Machine-learning estimates, not calculations

Si2N2O [Cmc2_1, #36], Y_{Si}–O_{N} pair / surrogate HSE06 hybrid DFT (remark: shallow levels aren't counted) / transition level ε(0/2−) measured down from the CBM: 1.17 eV
cubic Y2O3 [Ia-3, #206], O_{i}–Ag_{Y} pair / ML-HSE06 hybrid DFT (remark: shallow levels aren't counted) / transition level ε(−/2−) measured down from the CBM: 3.64 eV